HoMg(111)/AgLaOS(001) by ML-r2SCAN+rVV10 with HSE06 band edges (remark: this method failed a lab check; 4f levels left out) → n-SBH 0.3 eV
WO3(001) on top of Li2CN2(101) by ML-r2SCAN+rVV10 with HSE06 band edges → barrier height for holes going from WO3 to Li2CN2 -1.9 eV